# Estimates from a network trained on simulations for materials that may not exist (not simulated directly)

According to ML-r2SCAN+U, NiZrTeO₆ (P3̄1c) has a longitudinal elastic wave velocity (v_l) of 6.1 km s⁻¹.
According to ML-r²SCAN, K₁₂Na₈Pd₂Pt₃O₁₅ (P2₁) has an estimated minimum vertical gap between the valence and conduction bands of 0.6 eV.